formula & theory & remark & density [g/cm³] \\
\hline
amorphous La80Sc20 oxide & ML-r2SCAN+rVV10 & a learned potential made the glass & 5.88 \\